Surrogate-model predictions (not calculations):

We ran ML-DFT-r2SCAN on NbRh6Ti5 (space group P-6, hexagonal) and found that its plasma frequency is 2.94 eV.
When As3CdGa3S2Zn (space group Cmc21, orthorhombic) (T = 300 K) is calculated with ML-r2SCAN+rVV10, the isotopically pure lattice thermal conductivity is 11.2 W/(m K).
When the BInS3(010) surface (space group Pnnm, orthorhombic) is calculated with ML-r2SCAN+rVV10, the ionization energy is 6.58 eV.
When Zr6Te43Se51 glass is calculated with ML-r2SCAN with HSE06's shift (remark: a learned potential made the glass; this method failed a lab check), the estimated Tauc gap is 0.77 eV.
We ran ML-r2SCAN+rVV10 with HSE06 band edges on Sn vacancy in SnSi2S6 (space group C2/c) (in the growth that favours it most) (remark: further charges may be stable) and found that its formation energy with Fermi level in mid gap is 1.90 eV.
When N on O's site in BaWTeO5F2 (space group P21/c) is calculated with ML-DD-RSH-CAM (remark: further charges may be stable), the transition level above valence band (0/-1) is 2.66 eV.
When Cd on Mg's site in MgCd4Se5 (space group I-4) (in the growth that favours it most) is calculated with ML-r2SCAN+rVV10 with HSE06 band edges (remark: further charges may be stable), the formation energy with Fermi level in mid gap is -0.04 eV.
When wurtz-stannite Ag2CdS4Si is calculated with ML-HSE06 with spin-orbit coupling where it matters, over all directions, the electron effective mass is 0.235 electron masses.
When CoGa2V3 (space group P4/mmm, tetragonal) is calculated with ML-DFT-r2SCAN, the bulk modulus is 144 GPa.
We ran ML-r2SCAN+rVV10 on Zn(0001) on ZnTiO3(0001) (ilmenite structure) (remark: this method failed a lab check) and found that its work of separation is 0.81 J/m².
When Ag10MnPd12Sb (space group Pmmm, orthorhombic) is calculated with ML-DFT-r2SCAN, the shear modulus is 40.8 GPa.
When the BF24P7Y2(111) surface (space group Pm, monoclinic) is calculated with ML-r2SCAN+rVV10, the surface energy is 0.13 J/m².
We ran ML-DFT-r2SCAN on dimagnesium diphosphate (space group P21/c, monoclinic) and found that its electron effective mass is 0.48 electron masses.
We ran ML-HSE06+SOC on the Hg0.1875Cd0.8125Se0.125Te0.875/HgxZn1−xTe (x = 0.625) heterojunction on a (001) InSb substrate (remark: this method failed a lab check) and found that its hole barrier from the first layer into the second is -0.31 eV.
We ran an ML model of a dielectric-dependent hybrid+SOC on the KxAg1−xTaO3 (x = 0.5)/lead titanate heterojunction on a (001) Ba0.5Pb0.5Hf0.25Sn0.75O3 substrate (remark: this method failed a lab check) and found that its hole barrier from the first layer into the second is -0.76 eV.
When AlBCa2Cd2K2O8 (space group Pmn21, orthorhombic) is calculated with ML-DFT-r2SCAN, the static dielectric constant is 9.6.